| formula | symmetry | case | method | remark | result |
|---|---|---|---|---|---|
| AsK3O13S3 | P-1, no. 2 | - | ML-HSE06 | - | estimated bandgap energy 6.32 eV |
| Er2HfS5 | Pnma, no. 62 | substitutional Re on the Hf site | ML-HSE06 | further charges may be stable; 4f levels left out | (0/+) CTL above the VBM 0.72 eV |
| K2Ca6Si4O15 | P2/c | Al on Si's site | ML-r²SCAN with HSE06 band edges | further charges may be stable | acceptor ionization energy (-/0) 1.22 eV |
| ZrCuGa | P4mm | - | ML-r2SCAN | - | resistivity ρ at 300 K 24.4 micro-ohm cm |
| AgAuRh6S11 | P3m1, no. 156 | - | ML-r2SCAN | - | formation energy -0.48 eV atom⁻¹ |
| Sr3GaN3(0001)/RbPrSe2(10-14) heterointerface | - | - | ML-r²SCAN+rVV10 with HSE06 band edges | 4f levels left out | ΔEv (film relative to the substrate) -0.05 eV |
| SiO2/HfO2 (amorphous, oxide dipole layer with Pm/Sr = 75/25) | - | - | ML-r2SCAN | a learned potential made the glass; this method failed a lab check; the HfO2 is largely crystalline | threshold voltage shift -0.748 V |
| AsCoP | P2_1/c, no. 14 | - | ML-r2SCAN | - | shear modulus 125 GPa |
| Ti2In5 on c-BN(110) | - | - | ML-r²SCAN with HSE06 band edges | this method failed a lab check | n-type Schottky barrier height 2.77 eV |
| InGaN2 | Pmc21 | interstitial H | ML-DD-RSH-CAM | further charges may be stable | (0/+) CTL above the VBM 1.71 eV |
| Sb4Si2Ta(0001) | P6_3/mmc, no. 194 | - | ML-r2SCAN | - | E_vac − EF 4.59 eV |
| SiC2N4(100) covered by ScPt3(110) | - | - | ML-r²SCAN+rVV10 with HSE06 band edges | this method failed a lab check | n-type Schottky barrier height 3.28 eV |